Estimates for ideal, clean interfaces

compound & method & remark & work of interfacial separation [J m-2] \\
\hline
Fm-3m LaS(100) on I4/mmm RbAgO(110) & estimated r²SCAN+rVV10 & this method failed a lab check: work of separation & 0.99 \\
Cmc21 ZrGeTe4(010) on F-43m ThNiSn(110) & estimated r²SCAN+rVV10 & - & 1.17 \\
Im-3m Mo(100) on Pm-3m ScPd3(110) & estimated r²SCAN+rVV10 & - & 4.05 \\
Pd$_2$Si(10$\bar{1}$0) grown on SrSn(001) & estimated r²SCAN+rVV10 & - & 1.86 \\
Cmcm Fe3Al2Si4(001) on P4/mmm NbIr(100) & estimated r²SCAN+rVV10 & - & 5.14 \\
Sb$_2$Te(0001) grown on RbTmO$_2$(10$\bar{1}$4) & estimated r²SCAN+rVV10 & this method failed a lab check: work of separation & 0.34 \\
Pt$_2$Ge$_3$(001) grown on IrGe(001) & estimated r²SCAN+rVV10 & - & 3.24 \\
TaSb$_2$(001) grown on Pb(111) & estimated r²SCAN+rVV10 & - & 1.66 \\